Machine-learning estimates, not calculations

Within ML-r2SCAN+rVV10, Ir(100) with a HfSi₂(021) overlayer is found to have a work of separation W_sep of 5.17 J/m^2.